## NiP2TeO8 (space group #2), O_i center
ML-HSE results
remark: further charges may be stable
E(0/1−) - E_VBM: 1.96 eV

## Ba7HfB6O18 (space group #148), Nb_Hf center
ML-HSE results
remark: further charges may be stable
E(0/1−) - E_VBM: 4.01 eV

## MgRb2F4 (space group #11), v_F center
ML-HSE results
remark: further charges may be stable
E(0/1−) - E_VBM: 7.95 eV

## Sb2S3 (space group #62), Si_Sb center
ML-HSE results
remark: further charges may be stable
E(0/1−) - E_VBM: 0.86 eV

## RuPS (space group #14), Br_S center
ML-DD-RSH-CAM results
remark: further charges may be stable
E(0/1−) - E_VBM: 0.94 eV

## SiO2 (space group #20), B_Si center
ML-DD-RSH-CAM results
remark: further charges may be stable
E(0/1−) - E_VBM: 4.37 eV

## Na2ScSbSe4 (space group P2/m), N on Se's site
ML-r²SCAN+rVV10 with HSE06 band edges results
remark: further charges may be stable
E(0/1−) - E_VBM: 0.01 eV

## YAl3(BO3)4 (space group R32), Zr on Y's site
ML-DD-RSH-CAM results
remark: further charges may be stable
E(0/1−) - E_VBM: 7.95 eV

## ordered Ge0.5Si0.5S2 (space group #82), Al_Ge center
ML-r²SCAN with HSE06 band edges results
remark: further charges may be stable
E(0/1−) - E_VBM: 0.93 eV

## La2O2Se (space group #164), Pr_La center
ML-r²SCAN with HSE06 band edges results
remark: further charges may be stable; 4f levels left out
E(0/1−) - E_VBM: 3.13 eV

## SrGa2As2 (space group P2/m), S on As's site
ML-r²SCAN with HSE06 band edges results
remark: further charges may be stable
E(0/1−) - E_VBM: 0.82 eV

## TiAs2O7 (space group #15), Al_Ti center
ML-HSE results
remark: further charges may be stable
E(0/1−) - E_VBM: 0.81 eV